V5Si3 deposited on AlSb(110) was studied in ML-DFT (r2SCAN), where its interface energy per unit area equals 1.61 J/m².
Cl1 F5 Mn3 (Cmmm) was studied in ML-r2SCAN+U, where its hole mass equals 4.0 m_e.
Within ML-DFT (r2SCAN), a-Ni0.51P0.32Zr0.17 (remark: a learned potential made the glass; the modulus is about 15% above a fully relaxed glass's) is found to have a modulus of elasticity of 140 GPa.
The (1-20) surface of C4 Hf4 Nb1 (P-1) was studied in ML-DFT (r2SCAN), where its surface energy per unit area equals 2.00 J/m².
Within ML-DFT (r2SCAN), the (21-31) surface of B1 Si2 Ti6 (P-62m) is found to have a surface energy per unit area of 2.50 J/m².
Within ML-r2SCAN with HSE06's shift, melt-quenched amorphous Nb0.38S0.31Te0.31 (remark: a learned potential made the glass; this method failed a lab check) is found to have a predicted band gap energy by the Tauc method of 1.59 eV.
Ba1 In2 Ni3 (Cmcm) was studied in ML-DFT (r2SCAN), where its ΔEf equals -0.18 eV atom⁻¹.
Within ML-DFT (r2SCAN), LaC2 deposited on Si(001) is found to have an interface energy per unit area of 0.17 J/m².
Within ML-DFT (r2SCAN), C3 N2 Ti8 (R-3m) is found to have a plasma energy ħω_p of 2.61 eV.
Dy1 O19 Ta7 (P-6c2) was studied in ML-DFT (r2SCAN) (remark: 4f levels left out), where its predicted bandgap equals 3.81 eV.
Pm-3n V3Si(100) on C2/c CaAl4O7(110) was studied in ML-r2SCAN+rVV10 (remark: this method failed a lab check), where its work of separation W_sep equals 2.33 J/m².
Within ML-r2SCAN+U, the (11-1) surface of Cr2 P4 Se13 (P2_1/c) is found to have an IP of 5.79 eV.
Within ML-DFT (r2SCAN), the (331) surface of Pt3 S1 Ti2 (P4_332) is found to have a surface energy per unit area of 1.47 J/m².
In4 Pd2 Sc5 (Pbam) was studied in ML-DFT (r2SCAN), where its bulk modulus B0 equals 86 GPa.
Within ML-DFT (r2SCAN), a SnPb electrode on a-SiO2 (remark: a learned potential made the glass) is found to have an unrelaxed work of separation of 0.04 J/m².
a-Zr0.64Ta0.3Ni0.06 was studied in ML-DFT (r2SCAN) (remark: a learned potential made the glass), where its volumetric mass density equals 9.19 g/cm³.
The (010) surface of Ga1 Zr1 (Cmcm) was studied in ML-DFT (r2SCAN), where its adsorption energy E_ads of O at the r2SCAN level equals -1.79 eV.
Within ML-DFT (r2SCAN), the (101) surface of Sb1 Se1 Ta8 (Pmma) is found to have a work function Φ of 4.06 eV.
Within ML-hybrid DFT (HSE06), Dy4 O9 Sr3 (R32) is found to have an electronic contribution to the dielectric constant of 3.51.
Within ML-r2SCAN, quasi-harmonic to first order, Cr1 Fe1 Si1 (Cmmm) is found to have a r²SCAN orientation-averaged coefficient of linear thermal expansion at 300 K of 9.4 ppm/°C.
F1 Po1 Sm1 (P4/nmm) (at 300 K) was studied in ML-DFT (r2SCAN), where its phonon thermal conductivity of the isotopically pure crystal equals 2.91 W/m·K.
Ca3 Mg1 O6 Pt1 (R-3c) was studied in ML-r2SCAN+U and HSE06, where its electronic contribution to the dielectric constant equals 3.94.
Ag2 Pb4 S8 Sr3 (P-1) was studied in ML-DFT (r2SCAN), where its predicted bandgap equals 1.68 eV.
Within ML-hybrid DFT (HSE06), Ge1 Hg6 S1 Se15 Si2 Zn4 (Cm) is found to have a predicted bandgap of 1.40 eV.
Within ML-r2SCAN with HSE06 band edges, Co on Sc's site in Ba2ScTaO6 (Fm-3m) (remark: further charges may be stable) is found to have an E(0/−) - E_VBM of 2.06 eV.
Within ML-DFT (r2SCAN), Rh3Bi2Te2 (C2/m) is found to have a plasma energy ħω_p of 3.00 eV.
Within an ML model of a dielectric-dependent hybrid + spin-orbit coupling, β-Al0.25In0.5Ga1.25O3/β-Al0.75Ga1.25O3 on β-Al0.25Ga1.75O3(010) (remark: this method failed a lab check) is found to have a valence band step from β-Al0.75Ga1.25O3 to β-Al0.25In0.5Ga1.25O3 of 0.15 eV.
Within ML-DFT (r2SCAN), Y4Si7 (Pmm2) is found to have a resistivity ρ at 300 K of 40.3 uOhm cm.
amorphous As21Se65S14 was studied in ML-hybrid DFT (HSE06) (remark: a learned potential made the glass), where its predicted gap without tail states equals 2.24 eV.
zinc hydride (ZnH2) (I-42d) (temperature: 300) was studied in ML-DFT (r2SCAN), where its r2SCAN-BTE orientationally averaged lattice thermal conductivity at 300 K in the isotopically pure limit equals 5.9 W/m·K.
the InxGa1−xP (x = 0.875)/Ge interface (substrate: Si0.5Ge0.5(110)) was studied in ML-HSE06 + spin-orbit coupling (remark: this method failed a lab check), where its conduction band step from In0.875Ga0.125P to Ge equals 0.06 eV.
Within ML-r2SCAN with HSE06 band edges, antisite Cu on the Tl sublattice in Cu2 S4 Tl1 V1 (Ama2) (in the growth that favours it most) (remark: further charges may be stable) is found to have a defect formation energy at mid-gap of 0.68 eV.